Mg3Zn2Ge5P10 in Pna2_1, missing P atom; ML-r²SCAN with HSE06 band edges (remark: further charges may be stable); (0/1+) donor level above the valence band 0.64 eV
HfP2O7 in P-1, (001) facet; ML-r2SCAN meta-GGA; ionisation energy 8.29 eV
LaYB12 in P4/mmm, (101) facet; an ML model of the study of adsorption in HSE06+D4 (starting from r²SCAN's structures); ΔE_ads of F (HSE06-D4) -2.09 eV
Ru2Bi in Pnma, (210) facet; ML-RPBE; DFT-RPBE CO adsorption energy -1.71 eV